According to ML-HSE06, AgCuCs₄As₂ (C2/m, #12) has a predicted VBM–CBM gap of 1.62 eV.